Estimated by a model fitted to DFT

With ML-estimated r2SCAN+rVV10, we obtain for RuAl (110) on top of Si-terminated La₂SiO₅ (010) (remark: this method failed a lab check: a work of adhesion's change between two substrates) an interfacial work of separation of 1.04 J/m².
With ML-estimated r2SCAN+rVV10, we obtain for cubic TaC (100)/rhombohedral Bi₂Te₃ (0001) (remark: this method failed a lab check: work of separation) an interfacial work of separation of 0.65 J/m².
Calculations on hexagonal Nb₂GaC (0001)/rhombohedral Y₂C (101̄4) with ML-estimated r2SCAN+rVV10 yield an interfacial work of separation of 3.07 J/m².
With ML-estimated r2SCAN+rVV10, we obtain for Fm-3m RbBr(100) on Pnnm OsSb2(101) an interfacial work of separation of 0.41 J/m².
Calculations on pyrochlore Bi₂Ir₂O₇ (100)/tetragonal Ba₄As₂O (001) with ML-estimated r2SCAN+rVV10 (remark: this method failed a lab check: work of separation) yield an interfacial work of separation of 2.4 J/m².
Calculations on Na (110) on top of KCl (110) with ML-estimated r2SCAN+rVV10 (remark: this method failed a lab check: a work of adhesion's change between two substrates) yield an interfacial work of separation of 0.29 J/m².
Calculations on hexagonal NiSb (0001)/hexagonal CuS (0001) with ML-estimated r2SCAN+rVV10 yield an interfacial work of separation of 3.02 J/m².
With ML-estimated r2SCAN+rVV10, we obtain for Cmcm TiSi2(010) on I-4 BPO4(100) (remark: this method failed a lab check: work of separation) an interfacial work of separation of 0.83 J/m².
With ML-estimated r2SCAN+rVV10, we obtain for cubic RhSi (111)/trigonal MgI₂ (0001) (remark: this method failed a lab check: work of separation) an interfacial work of separation of 0.52 J/m².
With ML-estimated r2SCAN+rVV10, we obtain for Fddd TiSi2(001) on R-3m GaGeTe(0001) (remark: this method failed a lab check: work of separation) an interfacial work of separation of 0.56 J/m².
With ML-estimated r2SCAN+rVV10, we obtain for monoclinic MgWO₄ (110)/orthorhombic Sr₂SnS₄ (010) an interfacial work of separation of 0.65 J/m².
With ML-estimated r2SCAN+rVV10, we obtain for cubic NbC (100)/tetragonal ZnSiAs₂ (100) (remark: this method failed a lab check: work of separation) an interfacial work of separation of 0.68 J/m².
Calculations on rhombohedral B₁₃C₂ (0001)/cubic TmAu (111) with ML-estimated r2SCAN+rVV10 yield an interfacial work of separation of 3.22 J/m².
Calculations on hexagonal HfB₂ (101̄1)/orthorhombic YSi (010) with ML-estimated r2SCAN+rVV10 yield an interfacial work of separation of 2.86 J/m².
With ML-estimated r2SCAN+rVV10, we obtain for Ru (0001) on top of LaGaO₃ (010) (remark: this method failed a lab check: a work of adhesion's change between two substrates) an interfacial work of separation of 2.24 J/m².
Calculations on NiAl (110) on top of Zr-terminated SrZrO₃ (010) with ML-estimated r2SCAN+rVV10 (remark: this method failed a lab check: a work of adhesion's change between two substrates) yield an interfacial work of separation of 1.29 J/m².
Calculations on Pd (001) on top of NbSi₂ (0001) with ML-estimated r2SCAN+rVV10 (remark: this method has passed no lab check, and failed one on pairs that react) yield an interfacial work of separation of 4.45 J/m².
With ML-estimated r2SCAN+rVV10, we obtain for P42/mnm RuO2(100) on P63/mmc AgAlO2(11-20) (remark: this method failed a lab check: work of separation) an interfacial work of separation of 0.86 J/m².
Calculations on P-6m2 WC(11-20) on Pm-3m Ti3AlN(111) with ML-estimated r2SCAN+rVV10 yield an interfacial work of separation of 6.02 J/m².
Calculations on rhombohedral Ba₂NF (101̄4)/cubic perovskite RbGeI₃ (110) with ML-estimated r2SCAN+rVV10 yield an interfacial work of separation of 0.36 J/m².
With ML-estimated r2SCAN+rVV10, we obtain for 3C-Ag (110)/kesterite-type Cu₂ZnGeTe₄ (001) (remark: this method failed a lab check: work of separation) an interfacial work of separation of 1.37 J/m².
Calculations on Immm RbO(001) on F-43m BAs(110) with ML-estimated r2SCAN+rVV10 yield an interfacial work of separation of 0.35 J/m².
With ML-estimated r2SCAN+rVV10, we obtain for fcc Cu (110)/hexagonal Tc (101̄1) an interfacial work of separation of 3.95 J/m².
With ML-estimated r2SCAN+rVV10, we obtain for Pm-3m YZn(110) on I-42d SiO2(110) (remark: this method failed a lab check: work of separation) an interfacial work of separation of 2.44 J/m².
With ML-estimated r2SCAN+rVV10, we obtain for cubic LaPt₂ (100)/orthorhombic LaRh (010) an interfacial work of separation of 2.02 J/m².
Calculations on Fd-3m Ca2Ta2O7(100) on Fm-3m SrTe(100) with ML-estimated r2SCAN+rVV10 yield an interfacial work of separation of 0.63 J/m².
With ML-estimated r2SCAN+rVV10, we obtain for cubic HoTl (100)/orthorhombic Nb₂C (100) an interfacial work of separation of 3.62 J/m².
Calculations on Li(110) on KTaO3(110) (cubic perovskite structure) with ML-estimated r2SCAN+rVV10 (remark: this method failed a lab check: a work of adhesion's change between two substrates) yield an interfacial work of separation of 1.44 J/m².
Calculations on Im-3m Ta(110) on Fm-3m HfB12(110) with ML-estimated r2SCAN+rVV10 yield an interfacial work of separation of 5.83 J/m².
Calculations on I4/mmm In(001) on Fm-3m LiF(100) with ML-estimated r2SCAN+rVV10 (remark: this method failed a lab check: work of separation) yield an interfacial work of separation of 0.22 J/m².
With ML-estimated r2SCAN+rVV10, we obtain for cubic CdS (110)/defect chalcopyrite ZnAl₂Te₄ (100) an interfacial work of separation of 0.21 J/m².
Calculations on tetragonal Ir₃Si (110)/orthorhombic perovskite LaCrO₃ (100) with ML-estimated r2SCAN+rVV10 (remark: this method failed a lab check: work of separation) yield an interfacial work of separation of 2.07 J/m².